Surrogate-model predictions

We ran ML-r2SCAN on the interstitial I atom with charge -1 in SiC [P63mc] (4H) and found that its migration energy is 1.28 eV.

When arsenic substituting for oxygen paired with an indium atom occupying an aluminum site in α-Al2O3 is calculated with surrogate HSE06, the binding energy (attraction positive) for As_O(0) + In_Al(0) → As_O–In_Al(0) is 0.3 eV.

When a nearest-neighbor pair of a Cu atom at an interstitial site and Mn at a Hf site in monoclinic HfO2 [P21/c] is calculated with ML-HSE06 (remark: shallow levels aren't counted), the transition level for +3/+2 relative to the VBM is 0.55 eV.

When a complex of substitutional Mg on the Ga sublattice and W at a Ga site in wurtzite GaN is calculated with ML-estimated HSE06 (remark: shallow levels aren't counted), the transition level above valence band (+1/0) is 2.34 eV.